Values estimated by a neural network for real and hypothetical materials (not first-principles results):

BeZnSi2As4 (space group No. 82), (101) surface, from the bulk band edges
functional: ML-HSE06
E_vac − E_CBM: 3.44 eV

Ba2CuInO3S (space group No. 129), (112) surface, from the bulk band edges
functional: ML-r²SCAN
E_vac − E_CBM: 1.93 eV

SnSbF5 (space group No. 57), (010) surface, from the bulk band edges
functional: ML-HSE06
E_vac − E_CBM: 2.14 eV

BaSnO3 (space group No. 140), (001) surface, from the bulk band edges
functional: ML-HSE06
E_vac − E_CBM: 2.70 eV